formula & space group & functional & result \\
\hline
MgCN$_2$ & P1, no. 1 & ML-DFT (r2SCAN) & mean linear CTE at room temperature 9.0 ppm/K \\
La3CuSe5 & Cmcm & ML-r²SCAN, quasi-harmonic to first order & average linear CTE at room temperature (r2SCAN) 13.5 ppm/K \\
Ba3CaIr2O9 & P-3m1 & ML-r²SCAN, quasi-harmonic to first order & average linear CTE at room temperature (r2SCAN) 9.7 ppm/K \\
LaCr2C & R-3m & ML-r²SCAN, quasi-harmonic to first order & average linear CTE at room temperature (r2SCAN) 8.7 ppm/K \\
yttrium copper sulfide (YCu$_2$S$_3$) & C2/m, no. 12 & ML-DFT (r2SCAN) & mean linear CTE at room temperature 12.9 ppm/K \\
BiPO$_4$ & I4$_1$/amd, no. 141 & ML-DFT (r2SCAN) & mean linear CTE at room temperature 7.8 ppm/K \\
Pb$_7$Bi intermetallic & Fm-3m, no. 225 & ML-DFT (r2SCAN) & mean linear CTE at room temperature 24.2 ppm/K \\
Ti2O & P63/mmc & ML-DFT (r2SCAN) & mean linear CTE at room temperature 7.1 ppm/K \\